{"formula": "Ga3PO7", "sg": "C2221, no. 20", "xc": "ML-DFT-r2SCAN", "optical permittivity ε_opt": 3.57}
{"formula": "Y3Al3In2S12", "sg": "C2/c", "xc": "ML-DFT-HSE06", "optical permittivity ε_opt": 5.93}
{"formula": "Sr3Ta6S11", "sg": "P-3m1, no. 164", "xc": "ML-DFT-r2SCAN", "high-frequency dielectric constant ε∞ (r2SCAN)": 9.9}
{"formula": "WSi2P2", "sg": "P63/mmc", "xc": "ML-DFT-HSE06", "optical permittivity ε_opt": 12.9}
{"formula": "BiAsS3", "sg": "Pna21", "xc": "ML-DFT-HSE06", "optical permittivity ε_opt": 9.0}
{"formula": "K2MnP2O6", "sg": "P21/c", "xc": "ML-r2SCAN+rVV10 and HSE06", "optical permittivity ε_opt": 2.52}
{"formula": "ZnTiSiO5", "sg": "Cc, no. 9", "xc": "ML-DFT-HSE06", "optical permittivity ε_opt": 3.75}
{"formula": "Sr4ZrO6", "sg": "R-3c, no. 167", "xc": "ML-DFT-HSE06", "optical permittivity ε_opt": 3.59}
{"formula": "HgBe3Te4", "sg": "R3m, no. 160", "xc": "ML-DFT-r2SCAN", "high-frequency dielectric constant ε∞ (r2SCAN)": 8.0}
{"formula": "SnMnBeAlO4", "sg": "Pc, no. 7", "xc": "ML-DFT-r2SCAN", "high-frequency dielectric constant ε∞ (r2SCAN)": 5.32}
{"formula": "In4Si3Te2SeS", "sg": "C2, no. 5", "xc": "ML-DFT-r2SCAN", "high-frequency dielectric constant ε∞ (r2SCAN)": 10.1}
{"formula": "Hg2Ga2TeSe3", "sg": "C2", "xc": "ML-DFT-r2SCAN", "high-frequency dielectric constant ε∞ (r2SCAN)": 10.0}
{"formula": "Mg3Mo2As2F28", "sg": "P1, no. 1", "xc": "ML-r2SCAN and r2SCAN+rVV10", "optical permittivity ε_opt": 2.11}
{"formula": "Ag2CsO4", "sg": "P21/c", "xc": "ML-HSE06, on the structure from r2SCAN+U", "optical permittivity ε_opt": 5.18}
{"formula": "LiEuO2", "sg": "I41/amd", "xc": "ML-r2SCAN and PBEsol+U", "optical permittivity ε_opt": 4.70}
{"formula": "Gd2CrO6", "sg": "I41/acd", "xc": "ML-DFT-HSE06", "optical permittivity ε_opt": 4.28}
{"formula": "MgTiNb2O8", "sg": "Cmm2", "xc": "ML-HSE06, on the structure from r2SCAN+U", "optical permittivity ε_opt": 5.08}
{"formula": "MgAl12O19", "sg": "P63mc, no. 186", "xc": "ML-DFT-HSE06", "optical permittivity ε_opt": 2.92}
{"formula": "Y(HCO2)3", "sg": "R3m", "xc": "ML-DFT-HSE06", "optical permittivity ε_opt": 2.78}
{"formula": "Cs4Li4CrSe3O16", "sg": "P-43m", "xc": "ML-DFT-r2SCAN", "high-frequency dielectric constant ε∞ (r2SCAN)": 2.52}
{"formula": "Sc2AlFeO6", "sg": "R3, no. 146", "xc": "ML-r2SCAN+U and HSE06", "optical permittivity ε_opt": 4.21}
{"formula": "Sr2Ca2LaTlSe5S", "sg": "P-1, no. 2", "xc": "ML-DFT-HSE06", "optical permittivity ε_opt": 5.56}
{"formula": "Sb4SeS5", "sg": "Pmn21", "xc": "ML-DFT-r2SCAN", "high-frequency dielectric constant ε∞ (r2SCAN)": 12.1}
{"formula": "Ca2ScInS5", "sg": "Cmc21, no. 36", "xc": "ML-DFT-HSE06", "optical permittivity ε_opt": 5.71}
{"formula": "Gd2MgO4", "sg": "Pnma", "xc": "ML-DFT-HSE06", "optical permittivity ε_opt": 3.49}
{"formula": "Ge4H8MnN2O6", "sg": "Pm, no. 6", "xc": "ML-r2SCAN+U+rVV10 and HSE06", "optical permittivity ε_opt": 2.99}
{"formula": "tavorite iron fluorosulfate", "sg": "C2/c, no. 15", "xc": "ML-DFT-r2SCAN", "optical permittivity ε_opt": 3.53}
{"formula": "RaAlSnH", "sg": "Pm, no. 6", "xc": "ML-DFT-HSE06", "optical permittivity ε_opt": 12.7}
{"formula": "C5H5N3O4", "sg": "P21/c, no. 14", "xc": "ML-DFT-r2SCAN", "high-frequency dielectric constant ε∞ (r2SCAN)": 2.93}
{"formula": "CaZnSi3O8", "sg": "P-1, no. 2", "xc": "ML-HSE06, on the structure from r2SCAN", "electronic contribution to the relative permittivity at the HSE06 level": 2.56}
{"formula": "YMg2VN4", "sg": "Pmn21, no. 31", "xc": "ML-DFT-HSE06", "optical permittivity ε_opt": 5.30}
{"formula": "PdBr2", "sg": "Pnnm", "xc": "ML-DFT-r2SCAN", "high-frequency dielectric constant ε∞ (r2SCAN)": 6.20}